Neither calculated nor measured, every value below is a machine-learned model's estimate of what the named method would find. Some random noise has been added.

The estimated r2SCAN data give the interface segregation energy for the Y5Ge3 (Mn5Si3 type)/Ge(111) interface with an extra S atom between lattice sites (remark: an idealized interface) as -5.49 eV.
Note that the estimated r2SCAN segregation energy per atom (most stable interface position minus a position inside the semiconductor) for one In atom in place of a host Ge atom where Pt (fcc) meets Ge(001) (remark: an idealized interface) is -0.9 eV.
Based on estimated r2SCAN, the segregation energy (energy change on moving the dopant from inside the semiconductor to its most stable interface site) for the Sr/Ge(001) heterointerface hosting W at an interstitial site (remark: an idealized interface) is estimated at about -2.4 eV.
For one vanadium atom in an interstitial position in the interfacial region of Ni2Ga3/Si(110) (remark: an idealized interface), the interfacial segregation energy at the estimated r2SCAN level of theory is about -2.1 eV.
Property: best-site segregation energy (interface minus semiconductor interior); system: a substitutional P atom at the buried interface of amorphous Al2O3-covered Si3Ge(001) (remark: an idealized interface; a learned potential made the glass); estimated r2SCAN value: -0.8 eV.
For reference, the estimated r2SCAN segregation energy (minimum dopant energy over interface sites minus its energy within the semiconductor) for an extra vanadium atom between lattice sites at the junction of MoSi2 and Ge(110) (remark: an idealized interface) is -2.1 eV.
In estimated r2SCAN, the segregation energy per dopant atom associated with an interface between Hf5Ge3 (Mn5Si3 type) and Si(001) containing a substitutional S atom (remark: an idealized interface) is -3.0 eV.
With estimated r2SCAN, the interface segregation energy for one Sc atom in an interstitial position at the buried interface of BaGe6-covered Si(110) (remark: an idealized interface) is -2.40 eV.
With estimated r2SCAN, the interface segregation energy (lowest-energy interface site minus semiconductor bulk site) for an extra Nb atom between lattice sites at the buried interface of Mo3Si-covered Ge(110) (remark: an idealized interface) is -3.3 eV.
